Learned estimates of DFT results for real and hypothetical materials (not first-principles results):

ZnCaGe2P4 (space group P21, monoclinic) by ML-DFT-r2SCAN => direction-averaged phonon thermal conductivity of the isotopically pure crystal at room temperature from the Boltzmann transport equation with r2SCAN 2.8 W/m-K
Ni3Zn2VTeO10 (space group Pm, monoclinic), T = 300 K by ML-r2SCAN+U => lattice thermal conductivity κ_pure of isotopically pure material 6 W/m-K
Cd2Si2AsP3 (space group C2, monoclinic), T = 300 K by ML-DFT-r2SCAN => lattice thermal conductivity κ_pure of isotopically pure material 11 W/m-K
Al2SrGe2O8 (space group C2/c, monoclinic), T = 300 K by ML-DFT-r2SCAN => lattice thermal conductivity κ_pure of isotopically pure material 1.5 W/m-K